Surrogate-model predictions (not first-principles results):

ML-r2SCAN+rVV10 run on BaTaTeOx glass (Ba:Ta:Te = 60:21:19) (remark: a learned potential made the glass) finished: Young's modulus = 41.3 GPa
an ML model of a dielectric-dependent hybrid + SOC run on junction between β-In0.5Al0.5GaO3 and β-Ga1.5In0.5O3 (substrate: β-Ga2O3(−201)) (remark: this method failed a lab check) finished: hole barrier from the first layer into the second = 0.08 eV
ML-r2SCAN meta-GGA run on Ag (silver), dilute Al impurity finished: heat of solution from its element = -0.16 eV
ML-HSE06 hybrid DFT run on Th7AsS5 (space group P-6m2) finished: predicted band gap = 0.00 eV
ML-r2SCAN+rVV10 run on N-terminated ε-Fe2N-structured Ta2N(−12−11)–TiAl(101) interface (remark: this method failed a lab check) finished: work of separation = 3.67 J/m²
ML-HSE06 hybrid DFT run on VTiBiO6 (space group Pna21, No. 33) finished: predicted band gap = 3.35 eV
ML-HSE06 hybrid DFT run on AlCs3S3 (space group P-1, No. 2), Al-on-Cs antisite (Al_Cs) (remark: further charges may be stable) finished: transition level above valence band (+1/0) = 2.21 eV
ML-r2SCAN meta-GGA run on Be2Ca2LiSb3 (space group C2/m, No. 12) finished: bulk modulus = 47.3 GPa